Estimates, from a fitted model

Columns: ML-estimated band gap E_g [eV]; ML-estimated thermal conductivity [W/(m K)]
Al₀.₉₃In₀.₀₇As₀.₅₆Sb₀.₄₄ 1.63 9
Li₁₁Si₁₉ (lithium silicide) 0.80 6.7
Al₃.₈₄Zn₀.₁₆C₃ (aluminum zinc carbide) 2.34 13
MnGa2PbS5 2.37 1.2
La₃CuSi₀.₃Ge₀.₇Se₇ 1.98 0.77
Cs₂.₉₂Rb₀.₀₈Nb₉Te₄O₃₂ 3.33 1.4
La₃SiAgSe₆.₉Te₀.₁ 2.13 0.72
As₂Bi₃S₇I 1.32 0.60